{"formula": "amorphous yttrium germanium lanthanum oxynitride (Ge/(Y+Ge+La) = 0.24, La/(Y+Ge+La) = 0.14, N/(N+O) = 0.4)", "xc": "ML-DFT (r2SCAN)", "remark": "a learned potential made the glass", "static relative permittivity": 19.8}